Estimated by a model fitted to DFT

We ran ML-estimated HSE06 on Lu in place of one Hf atom beside Li substituting for Hf in HfO2 (Pca21) and found that its fixed-charge binding energy for Li_Hf(-1) + Lu_Hf(-1) → Li_Hf–Lu_Hf(-2) is 0.28 eV.